Surrogate-model predictions.

B24 H22 Na2 O12 P4 in P-1
functional: ML-r²SCAN
r2SCAN E<sub>g</sub> w/o SOC: 4.3 eV

Cl7 Nb3 S1 in P3m1
functional: ML-r²SCAN
r2SCAN E<sub>g</sub> w/o SOC: 1.0 eV

LuWN3 in R3c
functional: ML-r²SCAN
r2SCAN E<sub>g</sub> w/o SOC: 1.8 eV

Br5 Cs6 I1 in C2/m
functional: ML-r²SCAN
r2SCAN E<sub>g</sub> w/o SOC: 4.7 eV

CaSb2O6 in P-31m
functional: ML-r²SCAN
r2SCAN E<sub>g</sub> w/o SOC: 3.7 eV

Fr2Ba(SeO4)2 in R-3m
functional: ML-r²SCAN
r2SCAN E<sub>g</sub> w/o SOC: 4.9 eV

strontium phosphide in R-3c
functional: ML-r²SCAN
r2SCAN E<sub>g</sub> w/o SOC: 1.4 eV

Dy2 Ge3 O9 in P-1
functional: ML-r²SCAN
remark: 4f levels left out
r2SCAN E<sub>g</sub> w/o SOC: 4.0 eV

B2 K3 Nb3 O12 in P-62m
functional: ML-r²SCAN
r2SCAN E<sub>g</sub> w/o SOC: 2.6 eV

Ga1 Lu1 O7 Sr2 in P2<sub>1</sub>
functional: ML-r²SCAN
r2SCAN E<sub>g</sub> w/o SOC: 3.3 eV

In1 Li3 O3 in P1
functional: ML-r²SCAN
r2SCAN E<sub>g</sub> w/o SOC: 3.1 eV

Sr2CuO2Cl in R-3m
functional: ML-r²SCAN
r2SCAN E<sub>g</sub> w/o SOC: 3.0 eV

C2 Hf1 N5 Sc1 in P6<sub>3</sub>/mmc
functional: ML-r²SCAN
r2SCAN E<sub>g</sub> w/o SOC: 2.3 eV

GeV2O7 in P-1
functional: ML-r²SCAN
r2SCAN E<sub>g</sub> w/o SOC: 2.6 eV

CsSeH in Ama2
functional: ML-r²SCAN
r2SCAN E<sub>g</sub> w/o SOC: 3.2 eV

C10H10ZnCl4N2 in C2/c
functional: ML-r²SCAN
r2SCAN E<sub>g</sub> w/o SOC: 3.4 eV

HgCdS2 in Pmn21
functional: ML-r²SCAN
r2SCAN E<sub>g</sub> w/o SOC: 0.6 eV

Ba2 O5 W1 in Pnma
functional: ML-r²SCAN
r2SCAN E<sub>g</sub> w/o SOC: 3.3 eV

ordered AgIn<sub>0.5</sub>Ga<sub>0.5</sub>S<sub>2</sub> in I-42m
functional: ML-r²SCAN
r2SCAN E<sub>g</sub> w/o SOC: 0.9 eV

Ca1 Mg1 N2 Sr1 in Cmc2<sub>1</sub>
functional: ML-r²SCAN
r2SCAN E<sub>g</sub> w/o SOC: 2.0 eV

MgCdS2 in P3m1
functional: ML-r²SCAN
r2SCAN E<sub>g</sub> w/o SOC: 2.5 eV

Fr4 Nb2 O7 in C2/m
functional: ML-r²SCAN
r2SCAN E<sub>g</sub> w/o SOC: 4.1 eV

Cs2AgF6 in I4/mmm
functional: ML-r²SCAN
r2SCAN E<sub>g</sub> w/o SOC: 0.6 eV

As2 Ba1 Si1 in I-42d
functional: ML-r²SCAN
r2SCAN E<sub>g</sub> w/o SOC: 0.8 eV

C<sub>12</sub>H<sub>12</sub>Cl<sub>2</sub>CdN<sub>4</sub>O<sub>6</sub> in Fdd2
functional: ML-r²SCAN
r2SCAN E<sub>g</sub> w/o SOC: 2.8 eV

Au1 Pt2 S4 in P2/m
functional: ML-r²SCAN
r2SCAN E<sub>g</sub> w/o SOC: 0.4 eV

H12 N11 O7 S2 Se1 in Pc
functional: ML-r²SCAN
r2SCAN E<sub>g</sub> w/o SOC: 2.2 eV

MgGe4Se5 in R-3m
functional: ML-r²SCAN
r2SCAN E<sub>g</sub> w/o SOC: 0.4 eV

Ba1 Nb1 O4 Tl1 in Pnma
functional: ML-r²SCAN
r2SCAN E<sub>g</sub> w/o SOC: 4.1 eV

Na2Ca3Br8 in R-3m
functional: ML-r²SCAN
r2SCAN E<sub>g</sub> w/o SOC: 5.2 eV

Li2PaF7 in Pnma
functional: ML-r²SCAN
r2SCAN E<sub>g</sub> w/o SOC: 4.4 eV

C<sub>12</sub>H<sub>12</sub>Cl<sub>10</sub>O<sub>10</sub>S<sub>2</sub>Zn in P-1
functional: ML-r²SCAN
r2SCAN E<sub>g</sub> w/o SOC: 4.2 eV